Read every value below as a machine-learned estimate of what the stated method would give, not as a calculation or measurement. Some random noise has been added.

With exchange and correlation described by ML-HSE06 hybrid DFT, the pair binding energy (energy released on pairing) for neutral pair from neutral constituents for a pair made of Br on the Si site and Ni on the Ge site (BrSi–NiGe) in zinc-blende SiGe (alloy with ordered site occupancy) is 1.9 eV.
Applied to an aluminum–beryllium defect pair (Al(Ge)–Be(Ge)) in diamond-cubic Ge (Fd-3m), ML-HSE06 hybrid DFT gives the E_bind (isolated defects minus complex) for neutral pair from neutral constituents as about 0.1 eV.
Property: binding energy (> 0 is attractive) for neutral pair from neutral constituents; system: a nitrogen interstitial defect adjacent to a platinum interstitial defect in Ge; ML-HSE06 hybrid DFT value: 2.1 eV.
System: Mo on Si's site next to interstitial Ti in diamond cubic Si (Fd-3m); functional: ML-HSE06 hybrid DFT; binding energy for neutral defects (positive = bound): 1.9 eV.
The ML-HSE06 hybrid DFT data give the complex binding energy (positive if bound) for neutral defects for a Zr–Cu defect pair (Zr_i–Cu_i) in zinc-blende Si0.5Ge0.5 (#216, atomically ordered alloy) as 0.7 eV.
Evaluating the binding energy of the complex (> 0 is attractive) for neutral defects for Cd on Ge's site next to Ru on Ge's site in diamond-cubic Ge (Fd-3m) with ML-HSE06 hybrid DFT gives 0.1 eV.
The table lists the ML-HSE06 hybrid DFT binding energy (energy cost of separating the pair) for neutral pair from neutral constituents for a substitutional Bi impurity at the Si site next to a substitutional Ca impurity at the Si site (Bi_{Si}–Ca_{Si}) in zinc-blende Si0.5Ge0.5 (F-43m, an ordered alloy) as 1.4 eV.
